{"compound": "Au3Mg/amorphous ZrO2 stack", "method": "ML-r²SCAN", "remark": "a learned potential made the glass; this method failed a lab check", "Φm,eff [eV]": 4.11}
{"compound": "HfSnF6", "space_group": "C2/m", "system": "at 300 K", "method": "ML-r²SCAN", "lattice contribution to thermal conductivity in the isotopically pure limit [W m⁻¹ K⁻¹]": 0.96}
{"compound": "intermetallic La5AgAl4(001) slab", "space_group": "P4/mmm", "method": "ML-r²SCAN", "γ_surf [J/m²]": 1.01}
{"compound": "LiF(100) on Mg3P2(110)", "method": "ML-r2SCAN+rVV10 with HSE06 band edges", "valence band offset ΔEv (positive if lower in Mg3P2) [eV]": -5.83}
{"compound": "potassium lead cadmium fluoride K3PbCd2F9", "space_group": "P-3m1", "method": "ML-HSE06", "predicted electronic band gap [eV]": 4.61}
{"compound": "CrVPO6", "space_group": "P42nm", "method": "ML-r2SCAN+U and HSE06", "static dielectric constant κ": 20.9}
{"compound": "Hf23Ti4BN26", "space_group": "Cmcm", "method": "ML-r2SCAN+rVV10", "K0 [GPa]": 282}
{"compound": "thorium hafnium tantalum nitride ThHfTa2N6", "space_group": "P21/c", "system": "(100)-oriented surface", "method": "ML-r²SCAN", "IP [eV]": 4.66}
{"compound": "Na6Pb3P4S16", "space_group": "R3m", "method": "ML-r²SCAN", "remark": "without LO-TO splitting", "highest-frequency Γ mode without LO–TO splitting [1/cm]": 566}
{"compound": "BaWO4(001) (scheelite type)–AgMg(110) interface", "method": "ML-r2SCAN+rVV10 with HSE06 band edges", "electron injection barrier [eV]": 1.31}
{"compound": "weberite-type Ho3TaO7", "system": "Ta self-interstitial", "method": "ML-r2SCAN with HSE06 band edges", "remark": "further charges may be stable; 4f levels left out", "acceptor level (0/-) above Ev [eV]": 4.13}
{"compound": "Ra4Ca2EuAgHf8O24", "space_group": "Pmm2", "method": "ML-r²SCAN", "K0 [GPa]": 161}
{"compound": "zinc mercury selenide Zn5Hg2Se7", "space_group": "P1", "method": "ML-r2SCAN+rVV10", "ΔHf [eV/atom]": -0.64}
{"compound": "copper nickel aluminum oxide Cu2NiAlO6", "space_group": "Fm-3m", "method": "ML-r2SCAN+U", "predicted electronic band gap [eV]": 0.00}
{"compound": "amorphous Al19.4Si10.6Hf6.6O63.4", "method": "ML-r2SCAN+rVV10", "remark": "a learned potential made the glass", "mass per unit volume [g/cm3]": 4.18}
{"compound": "SrSn3O4", "space_group": "P-62c", "method": "ML-r2SCAN+rVV10, without spin-orbit coupling, over all directions", "average electron effective mass [m_0]": 0.59}
{"compound": "copper zinc silicon sulfide (Cu2ZnSiS4)", "space_group": "I-42m", "system": "Pd replacing Zn", "method": "ML-HSE06", "remark": "further charges may be stable", "acceptor level (0/-) above Ev [eV]": 1.16}
{"compound": "Mn4CrGa3Co4O16", "space_group": "P-1", "method": "ML-r2SCAN+U and HSE06", "clamped-ion dielectric permittivity ε(∞)": 4.51}
{"compound": "LaAlxLu1−xO3 (x = 0.75)/LaGaxSc1−xO3 (x = 0.75) heterojunction on a (001) Ba0.5Pb0.5SnO3 substrate", "method": "an ML model of a dielectric-dependent hybrid+SOC", "remark": "this method failed a lab check", "valence band offset ΔEv (positive if lower in LaGa0.75Sc0.25O3) [eV]": 0.17}
{"compound": "β-(InxGa1−x)2O3 (x = 0.125)/β-AlInxGa1−xO3 (x = 0.25) heterojunction on a (010) β-AlGaO3 substrate", "method": "an ML model of a dielectric-dependent hybrid+SOC", "remark": "this method failed a lab check", "valence band offset ΔEv (positive if lower in β-AlIn0.25Ga0.75O3) [eV]": 0.07}
{"compound": "Ac3Ga2Al4", "space_group": "C2/m", "method": "ML-r²SCAN", "predicted electronic band gap [eV]": 0.00}
{"compound": "InxGa1−xAs (x = 0.1875)/MgS heterojunction on a (001) GaAs substrate", "method": "ML-HSE06+SOC", "remark": "this method failed a lab check", "conduction band offset ΔEc (positive if lower in In0.1875Ga0.8125As) [eV]": 0.76}
{"compound": "LaBe2B3O8", "space_group": "Cc", "system": "(010) surface, from the bulk band edges", "method": "ML-r²SCAN", "IP [eV]": 7.10}
{"compound": "WSi2N4 monolayer/Ru(10-10) interface", "method": "ML-r2SCAN+rVV10", "work per unit area to rigidly separate the interface [J/m²]": 0.61}
{"compound": "C11H13SrN5O4", "space_group": "P-1", "method": "ML-r2SCAN+rVV10", "ΔHf [eV/atom]": -0.43}
{"compound": "amorphous W20.6Zr5.8O73.5", "method": "ML-r2SCAN with HSE06's shift", "remark": "a learned potential made the glass; this method failed a lab check", "predicted Eg (Tauc) [eV]": 4.10}
{"compound": "Tl2UIBr5", "space_group": "Cm", "method": "ML-r2SCAN+U", "effective mass of holes [m_0]": 7.9}
{"compound": "lutetium mercury fluoride LuHgF4", "space_group": "P4/mmm", "method": "ML-HSE06", "predicted electronic band gap [eV]": 2.53}
{"compound": "Cs8Y7TiCu16SiSe34", "space_group": "C2/c", "method": "ML-r2SCAN+rVV10", "shear elastic modulus [GPa]": 15.9}
{"compound": "amorphous Si48Sc48Ti4 oxide", "method": "an ML model of a learned potential", "density (d) [g/cm3]": 2.95}
{"compound": "amorphous SiO2/HfO2 with an oxide layer of 75% Nb and 25% La", "method": "ML-r²SCAN", "remark": "a learned potential made the glass; this method failed a lab check; the HfO2 is largely crystalline", "Vt shift [V]": -0.280}
{"compound": "antimony selenoiodide (SbSeI)", "space_group": "Pnma", "method": "ML-r2SCAN+rVV10", "K0 [GPa]": 20.7}